Compound  Space group  Theory  Result
(101̄7) Rh₅Pt₂ surface  R3̄m  ML-DFT-r2SCAN  specific surface energy 2.1 J m-2
PbIn₂Cl₄  Pbam  ML-r2SCAN+rVV10  effective mass of electrons 0.6 m0